Estimates for ideal, clean interfaces

Crystal, Functional, Remark, Work of separation [J/m²]
cubic YB12 (110) deposited on cubic Mg2Ge (110), ML-estimated r2SCAN+rVV10, this method failed a lab check: work of separation, 2.08
Fd-3m Bi2Ru2O7(111) on P21/c Co2Al9(101), ML-estimated r2SCAN+rVV10, -, 3.19